{"compound": "Ti₇Al₉V₂₁Pt₂₇ intermetallic", "space_group": "Pm3̄m", "method": "ML-DFT (r2SCAN)", "estimated energy band gap [eV]": 0.0}